Machine-learning estimates, not calculations

compound & functional & remark & work per unit area to separate the interface into two free surfaces [J/m2] \\
\hline
YB₂ (101̄1) on ZrSi (010) & estimated r2SCAN+rVV10 & - & 2.41 \\
P4/mmm BaNb4O6(100) on I41/amd Mo2N(001) & estimated r2SCAN+rVV10 & - & 4.68 \\
TiAl (001) on AuSn (101̄0) & estimated r2SCAN+rVV10 & - & 3.29 \\
P4/mmm MnGa(001) on Fd-3m LaPt2(111) & estimated r2SCAN+rVV10 & - & 2.85 \\
Mg (101̄1) on Ti₂O (011̄1) & estimated r2SCAN+rVV10 & - & 1.87 \\
Pd (100) on Hf (101̄1) & estimated r2SCAN+rVV10 & - & 5.69 \\
Pm-3m CsHgF3(100) on Pm-3m Ca3PN(100) & estimated r2SCAN+rVV10 & - & 3.38 \\
TaAs (103) on VB (111) & estimated r2SCAN+rVV10 & - & 2.79 \\
Re (101̄1) on LaTe (100) & estimated r2SCAN+rVV10 & - & 2.11 \\
R-3m Sb(01-15) on R-3m Bi2Te2S(0001) & estimated r2SCAN+rVV10 & this method failed a lab check: work of separation & 0.25 \\
BaMg₂Bi₂ (0001) on SrF₂ (111) & estimated r2SCAN+rVV10 & - & 0.58 \\
Fm-3m TbAs(100) on Im-3m Nb(100) & estimated r2SCAN+rVV10 & - & 2.45 \\
ZrTe (101̄1) on RbCaF₃ (110) & estimated r2SCAN+rVV10 & this method failed a lab check: work of separation & 1.03 \\
MoP (0001) on β-W (110) & estimated r2SCAN+rVV10 & - & 5.3 \\
MgPd (100) on TaN (101̄0) (P6̄m2) & estimated r2SCAN+rVV10 & - & 2.21 \\
NbAs (001) on ScBO₃ (101̄4) & estimated r2SCAN+rVV10 & this method failed a lab check: work of separation & 1.52 \\
Ti₂O₃ (0001) on Ni₃B (010) & estimated r2SCAN+rVV10 & - & 3.41 \\
YbSi₂ (101̄1) on BiTi₈O₇ (010) & estimated r2SCAN+rVV10 & - & 1.54 \\
PrHg (110) on TiO (201̄) & estimated r2SCAN+rVV10 & - & 1.78 \\
Ga (001) on Sr (0001) & estimated r2SCAN+rVV10 & - & 2.15 \\
ScNi₂ (100) on CaTi₂O₄ (001) & estimated r2SCAN+rVV10 & - & 2.64 \\
P4/nmm HfSiS(001) on Pbcn W2C(111) & estimated r2SCAN+rVV10 & - & 2.02 \\
Cmcm ZrSi2(001) on Pbcn V2C(110) & estimated r2SCAN+rVV10 & - & 4.21 \\
TaIr₃ (110) on Mg₂Si (111) & estimated r2SCAN+rVV10 & this method failed a lab check: work of separation & 3.96 \\
Pnnm FeAs2(010) on I41/amd TiO2(101) & estimated r2SCAN+rVV10 & - & 0.49 \\
CuSe₂ (010) on NbSb₂ (201̄) & estimated r2SCAN+rVV10 & - & 0.72 \\
Pr₂O₂S (0001) on ZnSe (111)B & estimated r2SCAN+rVV10 & - & 0.9 \\
V (100) on TaMoN (001) & estimated r2SCAN+rVV10 & - & 4.67 \\
PrH₂ (111) on ZrTe₅ (010) & estimated r2SCAN+rVV10 & - & 1.04 \\
Rb₂SnCl₆ (111) on Li₃P (0001) & estimated r2SCAN+rVV10 & - & 0.43 \\
R3m MoS2(0001) on R-3m Ba3V2O8(0001) & estimated r2SCAN+rVV10 & - & 0.32 \\
I41/amd WB(001) on Fd-3m LiZn(111) & estimated r2SCAN+rVV10 & - & 2.12 \\